Machine-learning estimates for materials that may not exist (not calculations):

Crystal & Space group & Theory & Result \\
\hline
SeRh$_{2}$ & #156 & ML-r²SCAN & average interband dielectric loss factor ε″ over the 800–2500 nm band 42.3 \\
cubic CdTe (110)/orthorhombic Ta$_{3}$N$_{5}$ (110) junction & - & ML-r2SCAN+rVV10 with HSE06 band edges & electron barrier from Ta$_{3}$N$_{5}$ into CdTe -0.03 eV \\
orthorhombic InSbS$_{3}$ (001)/orthorhombic Pb$_{2}$OClF (010) junction & - & ML-r2SCAN+rVV10 with HSE06 band edges & electron barrier from Pb$_{2}$OClF into InSbS$_{3}$ -0.67 eV \\
MgF$_{2}$ & #136 & ML-r²SCAN & estimated V(∂E$_{g}$^dir/∂V) -6.81 eV \\
CaAu11Ga & C2/m & ML-r²SCAN & ε$_{2}$ at 0.75 eV excluding the intraband (Drude) term 65 \\
ordered Hf$_{0.5}$Zr$_{1.5}$C & #166 & ML-r2SCAN+rVV10 & Fermi-level density of states 0.537 per eV per atom \\
K$_{2}$LiBS$_{3}$ & #5 & ML-r2SCAN shifted to the HSE06 gap & long-wavelength Δn 0.171 \\
CHRbN$_{4}$Cl & #14 & ML-r2SCAN+rVV10 & hydrostatic bulk modulus 21 GPa \\
SrSb$_{2}$S$_{4}$ & #166 & ML-r2SCAN shifted to the HSE06 gap+SOC & n at 589 nm 3.84 \\
CsIn5O8 & Cm & ML-r2SCAN+SOC & spin-orbit-induced spin splitting in the conduction band 0.0 meV \\
Y$_{2}$NiZn$_{7}$ & #115 & ML-r²SCAN & ε$_{2}$ at 1 eV excluding the intraband (Drude) term 28.9 \\
Li2La4Y2Ag4W9 & C2/m & ML-r²SCAN & cohesive energy per atom 5.36 eV per atom \\